Estimates for ideal, clean interfaces

fcc Ni(100)/NaTl-type LiGa(100) stack / ML-r2SCAN+rVV10 / work of separation 3.13 J m-2
hexagonal TaB2(0001)/tetragonal CoPt(001) stack / ML-r2SCAN+rVV10 / work of separation 6.14 J m-2
tetragonal SrGa4(101)/cubic ZrRu(100) stack / ML-r2SCAN+rVV10 / work of separation 3.67 J m-2
cubic ScAs(100)/cubic Laves phase PrPt2(100) stack / ML-r2SCAN+rVV10 / work of separation 2.16 J m-2
Hf(0001) on SiC(11−20) (4H structure) / ML-r2SCAN+rVV10 (remark: this method failed its lab check) / work of separation 4.31 J m-2
cubic Ge(111)/SnSe(100) (Pnma) stack / ML-r2SCAN+rVV10 / work of separation 0.82 J m-2
cementite-type Cr3C(001)/tetragonal Ti5Se4(110) stack / ML-r2SCAN+rVV10 / work of separation 2.44 J m-2
cubic Ir(100)/cubic YMg(100) stack / ML-r2SCAN+rVV10 / work of separation 4.92 J m-2
P4/mcc TaTe4(100) on P63/mmc Hf(0001) / ML-r2SCAN+rVV10 / work of separation 2.02 J m-2
tetragonal SrHCl(001)/rock-salt TbN(100) stack / ML-r2SCAN+rVV10 / work of separation 0.3 J m-2
Pm-3m ScPt3(110) on I4/mmm ZrAl3(101) / ML-r2SCAN+rVV10 / work of separation 4.76 J m-2
fcc Ni(110)/tetragonal XeF2(101) stack / ML-r2SCAN+rVV10 (remark: this method failed a lab check: work of separation) / work of separation 2.58 J m-2
tetragonal LuPO4(100)/cubic InAs(110) stack / ML-r2SCAN+rVV10 / work of separation 0.78 J m-2
cubic NiAl(110)/monoclinic VS4(010) stack / ML-r2SCAN+rVV10 (remark: this method failed a lab check: work of separation) / work of separation 0.96 J m-2
L12 NbIr3(100)/cubic ZnS(110) stack / ML-r2SCAN+rVV10 (remark: this method failed a lab check: work of separation) / work of separation 2.34 J m-2
tetragonal Pd4Se(100)/orthorhombic CoB(110) stack / ML-r2SCAN+rVV10 / work of separation 4.04 J m-2